Estimates for ideal, clean interfaces

compound  theory  remark  work of separation [J/m²]
BaSnF6(11-20) (R-3) covered by Pr2O2S(0001) (P-3m1)  ML-r²SCAN+rVV10  -  0.77
As2Te3(100) (C2/m) covered by V2B3(111) (Cmcm)  ML-r²SCAN+rVV10  this method failed a lab check: work of separation  1.25
OsSi(110) (P213) covered by BaAgSb(10-10) (P63/mmc)  ML-r²SCAN+rVV10  -  1.53
Pb(001)/LiYF4(101) (scheelite structure)  ML-r²SCAN+rVV10  this method failed a lab check: a work of adhesion's change between two substrates  0.26
Cu(001)/Nb2O5(100) (B-type pentoxide structure)  ML-r²SCAN+rVV10  this method failed a lab check: a work of adhesion's change between two substrates  1.13
LaSn3(100) (Pm-3m) covered by Ta2Ni(101) (I4/mcm)  ML-r²SCAN+rVV10  -  3.2
I-4 Ti3Ge(101) on P63/mmc Ru(10-11)  ML-r²SCAN+rVV10  -  5.11
KPrO2(10-14) (R-3m) covered by NiAs(10-10) (P63/mmc)  ML-r²SCAN+rVV10  this method failed a lab check: work of separation  0.67
Re(0001)/YVO4(110) (zircon structure)  ML-r²SCAN+rVV10  this method failed a lab check: a work of adhesion's change between two substrates  1.14
Zr2Ni(110) (I4/mcm) covered by PtSn2(110) (Fm-3m)  ML-r²SCAN+rVV10  -  2.9
YIr2(111) (Fd-3m) covered by Al(100) (Fm-3m)  ML-r²SCAN+rVV10  -  3.94
Bi2Te3(0001) (R-3m) covered by Bi2O2Se(103) (I4/mmm)  ML-r²SCAN+rVV10  -  0.36
I41md NbP(101) on Fm-3m ZrO2(111)  ML-r²SCAN+rVV10  this method failed a lab check: work of separation  1.28
Na3P(0001) (P63/mmc) covered by CaMg2Bi2(0001) (P-3m1)  ML-r²SCAN+rVV10  -  1.21
P63/mmc Mg(0001) on I-42d CuInS2(101)  ML-r²SCAN+rVV10  this method failed a lab check: work of separation  1.15
HfN(100) (Fm-3m) covered by Al(100) (Fm-3m)  ML-r²SCAN+rVV10  -  1.9
I4/mmm Ba2SnO4(001) on R-3m CuCrO2(1-102)  ML-r²SCAN+rVV10  -  0.93
GaAs(110) (F-43m) covered by BiOF(001) (P4/nmm)  ML-r²SCAN+rVV10  -  0.33
Ga(010)/Ti2N(111) (anti-rutile structure)  ML-r²SCAN+rVV10  this method has passed no lab check, and failed one on pairs that react  2.35
Fm-3m TaC(100) on I4/mmm Ba2PbO4(001)  ML-r²SCAN+rVV10  this method failed a lab check: work of separation  2.33
P-3m1 Co2AlSi2(0001) on C2/m NbAs2(20-1)  ML-r²SCAN+rVV10  -  1.92
Fe(110) (Im-3m) covered by Nb4O5(101) (P42/nmc)  ML-r²SCAN+rVV10  -  2.37
CdTe(111)A (F-43m) covered by K2S(111) (Fm-3m)  ML-r²SCAN+rVV10  -  0.51
CoAl(110) (Pm-3m) covered by TaN(11-20) (P-6m2)  ML-r²SCAN+rVV10  -  3.55